Crystal, Space group, System, Functional, Remark, Result
Pd2Ge/ZnS(110), -, -, ML-DFT-r2SCAN, -, interface energy 1.34 J/m²
tetragonal ZnGa2Te4(100)/cubic ZnTe(100) junction, -, -, ML-r²SCAN+rVV10 with HSE06 band edges, -, valence offset (film less substrate) -0.05 eV
orthorhombic Sb2Se3(100) covered by tetragonal SrNb4O6(001), -, -, ML-r²SCAN+rVV10 with HSE06 band edges, this method failed a lab check, electron barrier 0.01 eV
AgNbMn2TiO7, #4, -, ML-DFT-HSE06, -, estimated band gap 2.90 eV
Ti2MnCu, Fm-3m, -, ML-DFT-HSE06, -, estimated band gap 0.00 eV
Ga4Au2Y3, #12, -, ML-DFT-r2SCAN, -, plasma frequency 3.52 eV
RuSrSi2, #63, (111) surface plane, ML-DFT-PBEsol, -, surface energy 1.15 J/m2
Sc5Si3 on ZnO(10-10), -, -, ML-r²SCAN with HSE06 band edges, this method failed a lab check, electron barrier -0.25 eV